GeVCl4 (P63/m); ML-r²SCAN+U+rVV10 shifted to the HSE06 gap; ideal solar cell efficiency for a 0.5 μm thick absorber with direct absorption only: 1.6 %
Sn3GeSe4 (P-1); ML-r²SCAN+rVV10 shifted to the HSE06 gap; ideal solar cell efficiency for a 0.5 μm thick absorber with direct absorption only: 21.3 %
Si12H7ZrN2O7 (Cc, no. 9); ML-r²SCAN+rVV10 shifted to the HSE06 gap; ideal solar cell efficiency for a 0.5 μm thick absorber with direct absorption only: 17.3 %
Ni4H22Cl3O10Gd (P-1); ML-r²SCAN+rVV10 shifted to the HSE06 gap; ideal solar cell efficiency for a 0.5 μm thick absorber with direct absorption only: 0.0 %
Ra2SrBi2 (Cmc21); ML-r²SCAN shifted to the HSE06 gap+SOC; ideal solar cell efficiency for a 0.5 μm thick absorber with direct absorption only: 20.9 %
MgTa2Rh3Sb3 (Cc, no. 9); ML-r²SCAN shifted to the HSE06 gap; ideal solar cell efficiency for a 0.5 μm thick absorber with direct absorption only: 19.7 %
NaBa3PaO6 (R-3c, no. 167); ML-r²SCAN+U shifted to the HSE06 gap; ideal solar cell efficiency for a 0.5 μm thick absorber with direct absorption only: 0.0 %
Y2BS3F13 (P21/c); ML-r²SCAN shifted to the HSE06 gap; ideal solar cell efficiency for a 0.5 μm thick absorber with direct absorption only: 0.2 %
Ra2PoF2 (I4/mmm, no. 139); ML-r²SCAN+rVV10 shifted to the HSE06 gap; ideal solar cell efficiency for a 0.5 μm thick absorber with direct absorption only: 8.0 %
RbCsPbBr6 (P312); ML-r²SCAN+rVV10 shifted to the HSE06 gap; ideal solar cell efficiency for a 0.5 μm thick absorber with direct absorption only: 16.5 %
CsLa(NH2)4 (C2/c, no. 15); ML-r²SCAN shifted to the HSE06 gap; ideal solar cell efficiency for a 0.5 μm thick absorber with direct absorption only: 0.1 %
Cs2V2SnI5Br6 (Cm, no. 8); ML-r²SCAN+U+rVV10 shifted to the HSE06 gap; ideal solar cell efficiency for a 0.5 μm thick absorber with direct absorption only: 23.8 %